Machine-learning estimates (not simulated directly):

crystal, space group, functional, result
C7H12INO, P-1, ML-r2SCAN, electronic permittivity 2.8
DyCuS2, No. 166, ML-r2SCAN, electronic permittivity by r2SCAN 6.0
Cu2Hf7O16, R-3, ML-r2SCAN, electronic permittivity by r2SCAN 5.3
BaVF7, P21/m, ML-HSE06, electronic permittivity 2.6
K3Sc(OH)6, No. 167, ML-HSE06, electronic permittivity 2.4
Ca2Ru(OH)8, No. 14, ML-r2SCAN and HSE06, electronic permittivity 3.0
Na3Bi2O6, C2, ML-r2SCAN, electronic permittivity by r2SCAN 4.4
Ag3SbS3 (silver orthothioantimonite), No. 161, ML-HSE06, electronic permittivity 7.5
Si2Sn3Ge3Te8, No. 160, ML-HSE06, electronic permittivity 27
SbP4O12, No. 4, ML-r2SCAN, electronic permittivity 2.9
Ca3Ta4S2O18, No. 60, ML-HSE06, electronic permittivity 3.3
LiMgBO3 (lithium magnesium borate), No. 14, ML-PBE0, electronic permittivity 2.5
Bi2FeAlO6, Cm, ML-HSE06, electronic permittivity 5.2
Rb3GdSc2O6, No. 122, ML-HSE06, electronic permittivity 3.0
KNaAsOF5, No. 33, ML-r2SCAN, electronic permittivity 1.9
Ti3SnO8, No. 10, ML-HSE06, electronic permittivity 5.4
RbKCuVTe4, No. 13, ML-r2SCAN and r2SCAN+rVV10, electronic permittivity 7.7
K3RbHgF6, No. 12, ML-HSE06, electronic permittivity 2.0
Ba2Ca6As5I, No. 29, ML-r2SCAN and r2SCAN+rVV10, electronic permittivity 6.8
KNbI6, C2/c, ML-r2SCAN, electronic permittivity by r2SCAN 7.7
RbFe2Se3, No. 63, ML-r2SCAN+rVV10 and HSE06, electronic permittivity 6.1
Hf5W3O19, No. 2, ML-r2SCAN, electronic permittivity by r2SCAN 4.9
Na2BeO2 (sodium beryllate), No. 36, ML-HSE06, electronic permittivity 2.5
Na2BaMgI6, No. 4, ML-r2SCAN, electronic permittivity 3.6